Estimates from a network trained on simulations for known or invented materials:

When glassy Ge-Te-Si-Sb (26 at.% Te, 25 at.% Si and 16 at.% Sb, balance Ge) is calculated with ML-r2SCAN+rVV10 (remark: a learned potential made the glass), the E-modulus is 45.0 GPa.
We ran ML-DFT-r2SCAN on melt-quenched amorphous Fe-B-Ca (16 at.% B and 10 at.% Ca, balance Fe) (remark: a learned potential made the glass; the modulus is about 15% above a fully relaxed glass's) and found that its E-modulus is 113 GPa.
We ran ML-r2SCAN+rVV10 on amorphous Y62Ga19Hf10Ti9 oxide (remark: a learned potential made the glass) and found that its E-modulus is 118 GPa.
We ran ML-r2SCAN+rVV10 on amorphous Hf83Zr17 oxynitride with 32% N (remark: a learned potential made the glass) and found that its E-modulus is 161 GPa.
When amorphous Co51Zr32Ge17 is calculated with ML-DFT-r2SCAN (remark: a learned potential made the glass; the modulus is about 15% above a fully relaxed glass's), the E-modulus is 122 GPa.
We ran ML-r2SCAN+rVV10 on amorphous Ti54Se32Ta14 oxide (remark: a learned potential made the glass) and found that its E-modulus is 76 GPa.
We ran ML-r2SCAN+rVV10 on glassy aluminum hafnium niobium oxide (Al₀.₅₈Hf₀.₃₈Nb₀.₀₄O₁.₇₃) (remark: a learned potential made the glass) and found that its E-modulus is 152 GPa.
When amorphous Hf59Sn41 oxide is calculated with ML-r2SCAN+rVV10 (remark: a learned potential made the glass), the E-modulus is 139 GPa.
We ran ML-r2SCAN+rVV10 on amorphous 67.5SiO2–17.2Al2O3–15.2B2O3 (mol%) (remark: a learned potential made the glass) and found that its E-modulus is 63 GPa.
When glassy hafnium silicon magnesium oxide (Hf₀.₄₅Si₀.₃₃Mg₀.₂₂O₁.₇₈) is calculated with ML-r2SCAN+rVV10 (remark: a learned potential made the glass), the E-modulus is 115 GPa.
When amorphous B46Si34Fe20 at 2.037 g/cm³ is calculated with ML-r2SCAN+rVV10 (remark: a learned potential made the glass), the E-modulus is 148 GPa.
We ran ML-r2SCAN+rVV10 on amorphous Ga47Zn45Hf8 oxide (remark: a learned potential made the glass) and found that its E-modulus is 104 GPa.
We ran ML-r2SCAN+rVV10 on glassy S-Ge-Si (20 at.% Ge and 9 at.% Si, balance S) (remark: a learned potential made the glass) and found that its E-modulus is 12.1 GPa.
When glassy Sb-Te-Ge (41 at.% Te and 17 at.% Ge, balance Sb) is calculated with ML-r2SCAN+rVV10 (remark: a learned potential made the glass), the E-modulus is 26.0 GPa.
We ran ML-r2SCAN+rVV10 on glassy silicon aluminum boron oxide (Si₀.₅₄Al₀.₃B₀.₁₆O₁.₇₇) (remark: a learned potential made the glass) and found that its E-modulus is 68 GPa.
When glassy In₃Te₇ is calculated with ML-r2SCAN+rVV10 (remark: a learned potential made the glass), the E-modulus is 23.8 GPa.
We ran ML-r2SCAN+rVV10 on glassy phosphorus zirconium silicon tantalum oxide (P₀.₃₉Zr₀.₂₇Si₀.₂₆Ta₀.₀₈O₂.₂₃₅) (remark: a learned potential made the glass) and found that its E-modulus is 67 GPa.
When glassy GaGeYON (22.5 at.% Ga, 16.2 at.% Ge, 3.8 at.% Y, 28.7 at.% O and 28.7 at.% N) is calculated with ML-r2SCAN+rVV10 (remark: a learned potential made the glass), the E-modulus is 121 GPa.
When glassy magnesium germanium oxide (Mg₀.₈Ge₀.₂O₁.₂) is calculated with ML-r2SCAN+rVV10 (remark: a learned potential made the glass), the E-modulus is 117 GPa.
When glassy ZrAlON (30.3 at.% Zr, 9.6 at.% Al, 30.7 at.% O and 29.5 at.% N) is calculated with ML-r2SCAN+rVV10 (remark: a learned potential made the glass), the E-modulus is 153 GPa.
When amorphous Ge43Te22S18Se17 is calculated with ML-r2SCAN+rVV10 (remark: a learned potential made the glass), the E-modulus is 25.5 GPa.
When glassy silicon hafnium yttrium oxide (Si₀.₆₆Hf₀.₂₈Y₀.₀₆O₁.₉₇) is calculated with ML-r2SCAN+rVV10 (remark: a learned potential made the glass), the E-modulus is 77 GPa.
When glassy zirconium titanium lanthanum oxide (Zr₀.₄₉Ti₀.₄₄La₀.₀₇O₁.₉₆₅) is calculated with ML-r2SCAN+rVV10 (remark: a learned potential made the glass), the E-modulus is 127 GPa.
When melt-quenched amorphous W-Nb-B (41 at.% Nb and 17 at.% B, balance W) is calculated with ML-DFT-r2SCAN (remark: a learned potential made the glass; the modulus is about 15% above a fully relaxed glass's), the E-modulus is 196 GPa.